Machine-learning estimates, not calculations

crystal	symmetry	case	theory	Eb (Li(Hf)[+] + Zr(Hf)[0] -> (Li(Hf)-Zr(Hf))[+], positive = bound) [eV]
monoclinic HfO2	No. 14	Li(Hf)-Zr(Hf) complex	estimated HSE	0.01